Within ML-HSE06, a promethium-for-calcium substitution in orthorhombic Ca₂Ge (remark: further charges may be stable; 4f levels left out) is found to have a donor ionization energy (0/1+) of 0.00 eV.
Within ML-HSE06, a zirconium-for-neodymium substitution in PbFCl-type NdOCl (remark: further charges may be stable; 4f levels left out) is found to have a donor ionization energy (0/1+) of 1.54 eV.
A fluorine-for-oxygen substitution in ScAlCO in P6₃mc was studied in ML-r²SCAN with HSE06 band edges (remark: further charges may be stable), where its donor ionization energy (0/1+) equals 0.01 eV.
A gallium-for-strontium substitution in BaSr₃O₄ in Cmmm was studied in ML-r²SCAN with HSE06 band edges (remark: further charges may be stable), where its donor ionization energy (0/1+) equals 0.85 eV.
Within ML-r²SCAN with HSE06 band edges, a chlorine interstitial in AlCl₃ in R3̄c (remark: further charges may be stable) is found to have a donor ionization energy (0/1+) of 4.17 eV.
Hydrogen at an interstitial site in Mg₁₁CdP₄N₄ in Cm was studied in ML-HSE06 (remark: further charges may be stable), where its donor ionization energy (0/1+) equals 0.11 eV.
Within ML-r²SCAN with HSE06 band edges, O on P's site in B6P in R-3m (remark: further charges may be stable) is found to have a donor ionization energy (0/1+) of 2.30 eV.
Within ML-r²SCAN+rVV10 with HSE06 band edges, P on S's site in TiS3 in P21/m (remark: further charges may be stable) is found to have a donor ionization energy (0/1+) of 0.70 eV.
Within ML-r²SCAN with HSE06 band edges, an arsenic-on-aluminum antisite in Ga₃AlAs₄ in P4̄3m (remark: further charges may be stable) is found to have a donor ionization energy (0/1+) of 0.65 eV.
Within ML-HSE06, F on Se's site in ZnMnSe2 in P3m1 (remark: further charges may be stable) is found to have a donor ionization energy (0/1+) of 0.46 eV.
A fluorine-for-selenium substitution in HgCd₃Se₄ in Pmn2₁ was studied in ML-r²SCAN+rVV10 with HSE06 band edges (remark: further charges may be stable), where its donor ionization energy (0/1+) equals 0.00 eV.
A terbium-for-cadmium substitution in AgCuCdSiSe₄ in I4̄ was studied in ML-DD-RSH-CAM (remark: further charges may be stable; 4f levels left out), where its donor ionization energy (0/1+) equals 0.09 eV.
Within ML-HSE06, a tellurium-on-cadmium antisite in Cd₄Te₃S in P4̄3m (remark: further charges may be stable) is found to have a donor ionization energy (0/1+) of 0.93 eV.
F on Se's site in W2MoSe6 in P-6m2 was studied in ML-HSE06 (remark: further charges may be stable), where its donor ionization energy (0/1+) equals 0.89 eV.
Within ML-HSE06, an iron-for-magnesium substitution in Mg₂Si in Fm3̄m (remark: further charges may be stable) is found to have a donor ionization energy (0/1+) of 0.39 eV.
Within ML-HSE06, a nitrogen-for-oxygen substitution in In₆TeO₁₂ in R3̄ (remark: further charges may be stable) is found to have a donor ionization energy (0/1+) of 1.72 eV.
An arsenic-on-beryllium antisite in NaBeAs in P4/nmm was studied in ML-DD-RSH-CAM (remark: further charges may be stable), where its donor ionization energy (0/1+) equals 1.42 eV.
Within ML-HSE06, a sulfur-for-fluorine substitution in Te₂O₃F₂ in P1̄ (remark: further charges may be stable) is found to have a donor ionization energy (0/1+) of 3.03 eV.
A nitrogen interstitial in CaGeN₂ in P2₁2₁2₁ was studied in ML-HSE06 (remark: further charges may be stable), where its donor ionization energy (0/1+) equals 2.78 eV.
A strontium-for-potassium substitution in cubic CsK₂Sb was studied in ML-HSE06 (remark: further charges may be stable), where its donor ionization energy (0/1+) equals 0.01 eV.
A molybdenum-for-antimony substitution in InSbO₄ in P2₁/c was studied in ML-DD-RSH-CAM (remark: further charges may be stable), where its donor ionization energy (0/1+) equals 0.79 eV.
A silicon-for-gallium substitution in GaCu₇P₁₀ in P1 was studied in ML-r²SCAN with HSE06 band edges (remark: further charges may be stable), where its donor ionization energy (0/1+) equals 0.04 eV.
Pb on Bi's site in BaBi2O4 in C2/m was studied in ML-HSE06 (remark: further charges may be stable), where its donor ionization energy (0/1+) equals 2.82 eV.
A nitrogen-for-selenium substitution in PtSe in P4₂/mbc was studied in ML-HSE06 (remark: further charges may be stable), where its donor ionization energy (0/1+) equals 0.98 eV.
Within ML-r²SCAN with HSE06 band edges, an antimony-for-germanium substitution in BaAl₂Ge₂O₈ in C2/c (remark: further charges may be stable) is found to have a donor ionization energy (0/1+) of 2.12 eV.
Within ML-HSE06, F on S's site in Hg3CdS4 in Pmn21 (remark: further charges may be stable) is found to have a donor ionization energy (0/1+) of 0.00 eV.
A sulfur-for-arsenic substitution in RbAs₂ in C2/m was studied in ML-r²SCAN+rVV10 with HSE06 band edges (remark: further charges may be stable), where its donor ionization energy (0/1+) equals 0.87 eV.
Within ML-DD-RSH-CAM, an indium-for-cadmium substitution in BeCd₄Se₅ in I4̄ (remark: further charges may be stable) is found to have a donor ionization energy (0/1+) of 0.08 eV.
Ge on Ag's site in Tl2Ag2GeS4 in C222 was studied in ML-r²SCAN with HSE06 band edges (remark: further charges may be stable), where its donor ionization energy (0/1+) equals 0.53 eV.
Within ML-HSE06, a vanadium-for-titanium substitution in TiO₂ in I4₁/amd (remark: further charges may be stable) is found to have a donor ionization energy (0/1+) of 1.57 eV.
Within ML-HSE06, a selenium-on-arsenic antisite in NaB₃As₂Se₂ in P4̄m2 (remark: further charges may be stable) is found to have a donor ionization energy (0/1+) of 0.46 eV.